These calculated values have been blurred a little, so none is exact.

Approximate r2SCAN | the S_{O}-Liᵢ associate in α-quartz SiO₂ (P3₂21) (remark: the host may rearrange around S_O–Li_i(0); the host may rearrange around S_O–Li_i(-1)) | metastable (-1/0) defect level above the top of the valence band | 4.45 eV
The approximate r²SCAN+rVV10 with HSE06 band edges number for the Schottky barrier height for electrons of the cubic Ir(100)/B1 MgO(100) interface (remark: this method failed a lab check: a barrier's change between two metals on one substrate) is about 4.2 eV.
[approximate HSE06] The highest solute-jump saddle-point energy E_sp for Sn migration by the vacancy mechanism in CaF2 (Fm-3m, fluorite-type, on Ca's site, paired with a vacancy of Ca, charge 0) is about 1.2 eV.
System: a bilayer with ZrNCl on top of In2Se3-oct; functional: approximate r²SCAN+rVV10 with HSE06 band edges; conduction band step from In₂Se₃-oct to ZrNCl: 1.2 eV.
What does approximate r2SCAN give for the minimum energy found with respect to the nearest pair for charge +2 and defect–defect distance 4.36 Å of the S_{C}-v_{C} associate in 4H-SiC? 1.21 eV.
In this work, the complex binding energy for La_{Ca}⁻¹ + La_{Ca}⁰ → (La_{Ca}-La_{Ca})⁻¹ (isolated defects minus complex) for the La_{Ca}-La_{Ca} associate in CaF₂ (Fm3̄m) (remark: the host may rearrange around La_Ca–La_Ca(-1); the host may rearrange around La_Ca(-1)) at the approximate HSE06 level is about 1.15 eV.
Turning to the interface of KSb₀.₂₅Ta₀.₇₅O₃ with NaNbO₃ on KTa₀.₇₅Sb₀.₂₅O₃(001) (remark: this method failed a lab check: barrier for electrons), the approximate dielectric-dependent hybrid + spin-orbit coupling conduction band step from KTa₀.₇₅Sb₀.₂₅O₃ to NaNbO₃ amounts to -0.6 eV.
The complex binding energy for Ta_{Hf}⁻⁴ + Y_{Hf}⁻¹ → (Ta_{Hf}-Y_{Hf})⁻⁵ (isolated defects minus complex) obtained with approximate PBE0 for Ta on Hf's site next to Y on Hf's site in HfZrO4 (Pc, an ordered alloy) (remark: some electrons of Ta_Hf–Y_Hf(-5) may be the host's own; Ta_Hf–Y_Hf(-5) may not be converged; some electrons of Ta_Hf(-4) may be the host's own) is -0.24 eV.
The approximate HSE06 number for the energy change on moving the impurity from the interior of GaAs to the interior of Al₀.₅Ga₀.₅As of interstitial Cu at the Al₀.₅Ga₀.₅As/GaAs(001) interface (1.56×10¹⁴ cm⁻²) is -0.19 eV.
